Estimates from a network trained on simulations.

compound  symmetry  functional  result
HfPu₄Zr₃  Pbcn, #60  ML-DFT (r2SCAN)  plasma frequency 2.04 eV
Ba₂In₄PtRu  Ia-3d, #230  ML-DFT (r2SCAN)  plasma frequency 2.82 eV
ScNiIn2  Cmcm  ML-DFT (r2SCAN)  plasma frequency 3.69 eV
Au₄PdSb₄  I4/mmm, #139  ML-DFT (r2SCAN)  plasma frequency 6.25 eV
Ca₄O₁₂Pd₃V  P6/mmm, #191  ML-DFT (r2SCAN)  plasma frequency 1.28 eV
HfMgZr2Sc2Ir2  Pmc21  ML-DFT (r2SCAN)  plasma frequency 2.14 eV
Ca₃Ir₆Rh₃ScTi₂  Pm, #6  ML-DFT (r2SCAN)  plasma frequency 3.80 eV
Al₂NiPt₃Y₂  P3m1, #156  ML-DFT (r2SCAN)  plasma frequency 4.67 eV
Ti4CrGe3  I4/mcm  ML-DFT (r2SCAN)  plasma frequency 1.89 eV
AlMg₂Ni₃  P6₃/mmc, #194  ML-DFT (r2SCAN)  plasma frequency 4.18 eV
DySn₁₄Zn₂  F-43m, #216  ML-DFT (r2SCAN)  plasma energy in r2SCAN 2.19 eV
Ba₇Cu₃InLa₃Sb₁₀  Pmm2, #25  ML-r2SCAN+rVV10  plasma frequency 1.68 eV
Ag₂As₂Cu₄Fe₃S₁₁  P-4m2, #115  ML-DFT (r2SCAN)  plasma frequency 0.52 eV
NiPd₆Sn  P4/mmm, #123  ML-DFT (r2SCAN)  plasma frequency 3.76 eV
Tc₄V₅  I4/mmm, #139  ML-DFT (r2SCAN)  plasma frequency 5.28 eV
Nb₂Ni₉Ti  I4/mmm, #139  ML-DFT (r2SCAN)  plasma frequency 3.23 eV